A fitted model's guesses (not first-principles results)

Q: What does ML-r2SCAN with hybrid band edges give for a-Al0.8In0.2O1.5/4H-SiC (remark: a learned potential made the glass; this method failed a lab check)?
A: The CBM of Al0.8In0.2O1.5 relative to 4H-SiC is -0.47 eV.

Task: estimate the ML-HSE06 hybrid DFT result for Ca(N) in Ba4MgSi2N6 (space group Fddd, no. 70) (remark: further charges may be stable).
Answer: charge-state transition level (0/+) referenced to the VBM 1.87 eV

Task: estimate the ML-r2SCAN+rVV10 with HSE06 band edges result for P42/mnm TaO2(100) on P-3m1 BaMg2As2(0001) (remark: this method failed a lab check).
Answer: electron injection barrier 0.82 eV

Task: estimate the ML-r2SCAN+rVV10 result for Rb2PoO4 (space group C2/m, no. 12).
Answer: predicted band gap 1.80 eV

Q: What does an ML model of a dielectric-dependent hybrid with spin–orbit coupling give for an YGaO3/CaTi0.75Hf0.25O3 heterostructure on a (001) K0.5Ag0.5NbO3 substrate (remark: this method failed a lab check)?
A: The CBM of CaHf0.25Ti0.75O3 relative to YGaO3 is -1.74 eV.

Q: What does ML-r2SCAN+rVV10 with HSE06 band edges give for a titanium nitride (100)/hexagonal molybdenum disulfide (0001) stack, coincidence cell 2 (remark: this method failed a lab check)?
A: The electron injection barrier is 0.30 eV.

Task: estimate the ML-r2SCAN+rVV10 result for Be4SSe3 (10-11) (space group R3m, no. 160).
Answer: ionisation energy 6.18 eV

Q: What does ML-r2SCAN meta-GGA give for the (112) surface of Ge4Mo3W (space group Pmmm)?
A: The work function Φ is 4.54 eV.

Q: What does ML-r2SCAN meta-GGA give for TaB2 (space group I41/amd)?
A: The bulk resistivity at room temperature is 9.7 μΩ·cm.

Q: What does ML-DFT (PBEsol) give for Ba10Zn10Fe12Au7 (space group I4/m)?
A: The E_f is -0.10 eV per atom.

Q: What does ML-r2SCAN meta-GGA give for the (012) surface of Y2Ga (space group Pmmn)?
A: The work function Φ is 3.27 eV.

Task: estimate the ML-r2SCAN meta-GGA result for RbCa2(N3)5 (space group P2/c).
Answer: ε(0) 7.2

Task: estimate the ML-r2SCAN+rVV10 with HSE06 band edges result for Cl(i) in indium telluride chloride (space group Pnnm, no. 58) (growth conditions most conducive to defect formation) (remark: further charges may be stable).
Answer: formation energy with the Fermi level at midgap 1.28 eV

Q: What does ML-r2SCAN+rVV10 give for a film of palladium(001) on wurtzite-type zinc oxide (10−10) (remark: this method failed a lab check)?
A: The interfacial cleavage energy is 1.83 J/m^2.

Task: estimate the ML-r2SCAN+rVV10 result for MgAl4Ag2Te3S5 (space group C2).
Answer: direction-averaged phonon thermal conductivity of the isotopically pure crystal at room temperature from the Boltzmann transport equation with r2SCAN 1.63 W/(m K)

Task: estimate the ML-r2SCAN meta-GGA result for Sr2VO3N (space group Pnma, no. 62).
Answer: average electron effective mass 2.59 m0

Q: What does ML-r2SCAN+rVV10 give for Sr4Te3S (space group Pmmm, no. 47) (remark: without LO-TO splitting)?
A: The ω_max(Γ) is 188 cm⁻¹.

Task: estimate the ML-r2SCAN meta-GGA result for Hf3Nb3VPt2 (1 1 0) (space group Pm-3m, no. 221).
Answer: work function Φ 3.96 eV

Task: estimate the ML-r2SCAN meta-GGA result for Rh/Ni site exchange in TaNiRh (space group Pnma, no. 62) (charge: 0).
Answer: site-exchange energy for two neighboring atoms 0.29 eV

Task: estimate the ML-r2SCAN+rVV10 result for amorphous SiC1.061N0.97 (density 3.017 g/cm³) (remark: a learned potential made the glass).
Answer: ΔE_form -0.31 eV per atom

Q: What does ML-HSE06 with spin–orbit coupling give for an AlP0.875As0.125/GaSb0.875As0.125 heterostructure on a (001) GaAs substrate (remark: this method failed a lab check)?
A: The VBM of AlAs0.125P0.875 relative to GaAs0.125Sb0.875 is -1.85 eV.

Task: estimate the ML-r2SCAN with HSE06 band edges result for Cl on O's site in MgZn2O3 (space group Imm2) (remark: further charges may be stable).
Answer: charge-state transition level (0/+) referenced to the VBM 3.18 eV

Q: What does ML-HSE06+D3 give for Cd3Se2S (space group Cmc2_1, no. 36)?
A: The predicted band gap is 1.83 eV.

Task: estimate the ML-r2SCAN with HSE06's shift result for amorphous Ga55S25Te20 (remark: a learned potential made the glass; this method failed a lab check).
Answer: predicted Tauc gap energy ET 1.11 eV